* Fe5CuZn3 (P-62m): ML-r²SCAN 11 component of the elastic stiffness tensor in Voigt notation 230 GPa
* Cu2Ir9 (P21/c): ML-r²SCAN 11 component of the elastic stiffness tensor in Voigt notation 552 GPa